ML-r²SCAN predicts that Sr3CaAl8O16 [P2] has a static dielectric constant of 9.2.
ML-HSEsol predicts that NiBiScHfS6 [Pc] has a static dielectric constant of 27.1.
ML-r2SCAN0 gives CsCa23Ti3TaO32 [Fmm2, no. 42] a static dielectric constant of 13.4.
ML-r2SCAN and r2SCAN+rVV10 predicts that CaYAgS3 [P21/m, no. 11] has a static dielectric constant of 15.5.
ML-r2SCAN and r2SCAN+rVV10 gives AgScZrS4 [Imma] a static dielectric constant of 22.9.
ML-r2SCAN+U and HSE06 predicts that NiNbF6 [P-1, no. 2] has a static dielectric constant of 5.83.
ML-r²SCAN predicts that Ge4O3S5 [P2, no. 3] has a static dielectric constant of 6.36.
ML-HSE gives SnB2O5 [P21/c, no. 14] a static dielectric constant of 9.5.
ML-r²SCAN predicts that Cs5Ag2PO4 [P-42m] has a static dielectric constant of 9.1.
ML-r2SCAN and r2SCAN+rVV10 predicts that Na6GaP3 [R-3m, no. 166] has a static dielectric constant of 12.1.
ML-HSE predicts that BaPt2O5 [Pna21, no. 33] has a static dielectric constant of 11.0.
ML-r²SCAN gives Ag2GeP2O7 [P-1, no. 2] a static dielectric constant of 9.4.